Estimates, from a fitted model

Each compound, then its ML-estimated electron effective mass [m₀]
SbN 0.30
NaGeP 0.33
BeSnAs$_{2}$ 0.28
CdSiSb$_{2}$ 0.053
Cd$_{1.45}$In$_{0.88}$Sc$_{0.22}$Sn$_{0.45}$O$_{4}$ (No. 227) 0.24
Rb$_{2}$SiSe$_{3}$ 1.0
Zr$_{0.465}$Ag$_{0.465}$Se$_{2}$ 0.61
In$_{2}$NiSe$_{4}$ 0.20